# Values estimated by a neural network (not calculations)

S-terminated Ti<sub>2</sub>SC(0001)/Ir(001) interface by ML-r²SCAN+rVV10 (remark: this method failed a lab check) → separation work 2.76 J m⁻²
Ag(001) on Li3PO4(110) (lithiophosphate structure) by ML-r²SCAN+rVV10 (remark: this method failed a lab check) → separation work 0.44 J m⁻²
Ni(111) on ZrSi2(001) (C49 structure) by ML-r²SCAN+rVV10 (remark: this method failed a lab check) → separation work 4.05 J m⁻²
Zr-terminated ZrB<sub>2</sub>(0001)/Ir(111) interface by ML-r²SCAN+rVV10 (remark: this method failed a lab check) → separation work 6.09 J m⁻²